Values estimated by a neural network for possibly hypothetical materials.

[an ML model of the study of adsorption in HSE06 (starting from r²SCAN's structures)] ScZn3 (Cmcm), (001) slab: adsorption energy E_ads of OH calculated with the HSE06 hybrid functional = -1.50 eV
[an ML model of the study of adsorption in HSE06+D4 (starting from r²SCAN's structures)] Rh6CoIn5 (Cmmm), (010) surface: hydrogen adsorption energy E_ads at the HSE06-D4 level = -0.67 eV
[an ML model of the study of adsorption in HSE06+D4 (starting from r²SCAN's structures)] V2FeIr (P4/nmm), (102) slab: nitrogen adsorption energy E_ads at the HSE06-D4 level = -2.47 eV
[ML-r2SCAN] Ti3Te3S (P6_3/m), (30-31) slab: oxygen adsorption energy calculated with the r²SCAN functional = -1.92 eV
[ML-r2SCAN] BaMgRh2 (P6_3/mmc), (0001) slab: r²SCAN adsorption energy of CH3 = 0.36 eV
[ML-RPBE] Ba3Ag2Zn3 (Cmcm), (100) slab: DFT-RPBE adsorption energy E_ads of H = -0.29 eV
[ML-r2SCAN] MgAlAsTe (R3m), (11-20) slab: sulfur adsorption energy calculated with the r²SCAN functional = -0.58 eV
[an ML model of the study of adsorption in HSE06+D4 (starting from r²SCAN+rVV10's structures)] Mg2Ga8Ag13 (P41212), (101) surface: HSE06-D4 adsorption energy of CO = -0.58 eV
[ML-RPBE] La2ZnAl (Pmc2_1), (011) slab: adsorption energy of COOH calculated with the RPBE functional = -1.89 eV
[an ML model of the study of adsorption in HSE06 (starting from r²SCAN+rVV10's structures)] AgIn3As2Se2 (P-4m2), (118) surface: HSE06-calculated sulfur adsorption energy ΔE_S = 0.30 eV
[ML-r2SCAN] Zr6RhBi2 (P-62m), (10-10) surface: hydrogen adsorption energy calculated with the r²SCAN functional = -1.37 eV
[ML-RPBE] Hf3Ga14 (Fddd), (111) slab: DFT-RPBE adsorption energy E_ads of C = 2.40 eV